| compound | space group | functional | Im ε_inter at ħω = 5 eV |
|---|---|---|---|
| Hf19Mn3P8Sc | P6_3mc, No. 186 | ML-r2SCAN meta-GGA | 9.7 |